Estimates for ideal, clean interfaces

Fe3C(110) on a Re(10-10) substrate | estimated r2SCAN+rVV10 | work of separation: 5.3 J/m²
CsAgO(110) on a MgNb2O6(100) substrate | estimated r2SCAN+rVV10 | work of separation: 1.26 J/m²
Pd(100) on a GaAs(111)B substrate | estimated r2SCAN+rVV10 (remark: this method failed a lab check: work of separation) | work of separation: 2.79 J/m²
NbB(010) on a SrMg2N2(0001) substrate | estimated r2SCAN+rVV10 (remark: this method failed a lab check: work of separation) | work of separation: 2.06 J/m²
YCu5(0001) on a ScNiBi(110) substrate | estimated r2SCAN+rVV10 (remark: this method failed a lab check: work of separation) | work of separation: 2.46 J/m²
ZrTe(10-10) on a Cu2ZnSiS4(010) substrate | estimated r2SCAN+rVV10 (remark: this method failed a lab check: work of separation) | work of separation: 0.31 J/m²
LaNi2(111) on a RbCaF3(110) substrate | estimated r2SCAN+rVV10 (remark: this method failed a lab check: work of separation) | work of separation: 0.8 J/m²
hexagonal Co(10-10) on a Rh2P(111) substrate | estimated r2SCAN+rVV10 | work of separation: 2.83 J/m²
Cmcm HfGe2(010) on P21/m TiS3(001) | estimated r2SCAN+rVV10 (remark: this method failed a lab check: work of separation) | work of separation: 1.65 J/m²
NdPO4(001) on a HfS2(0001) substrate | estimated r2SCAN+rVV10 | work of separation: 0.31 J/m²
Rb2PtCl6(100) on a K2PdCl4(001) substrate | estimated r2SCAN+rVV10 | work of separation: 0.6 J/m²
Ni2B(211) on a tetragonal MoO2(100) substrate | estimated r2SCAN+rVV10 | work of separation: 1.45 J/m²
SrGa2Te4(010) on a K2PdCl6(111) substrate | estimated r2SCAN+rVV10 | work of separation: 0.49 J/m²
P63mc ZnO(10-10) on R-3m CdCl2(0001) | estimated r2SCAN+rVV10 | work of separation: 0.33 J/m²
Cr3C(011) on a HfSi(110) substrate | estimated r2SCAN+rVV10 | work of separation: 4.39 J/m²
PtIn2(111) on a Pd(100) substrate | estimated r2SCAN+rVV10 | work of separation: 2.75 J/m²